1. ZnSiAsP (space group I2_12_12_1, no. 24), V_P defect: ML-HSE (remark: further charges may be stable) transition level above valence band (0/-1) 0.96 eV
2. CaSn4Te5 (space group R-3m), Ca vacancy: ML-HSE (remark: further charges may be stable) transition level above valence band (0/-1) 0.00 eV
3. Ca5SeS4 (space group C2/m, no. 12), O_Se defect: ML-HSE (remark: further charges may be stable) transition level above valence band (0/-1) 3.63 eV
4. Na3ScPu2Te6 (space group C2/m), N on Te's site: ML-DD-RSH-CAM (remark: further charges may be stable) transition level above valence band (0/-1) 0.24 eV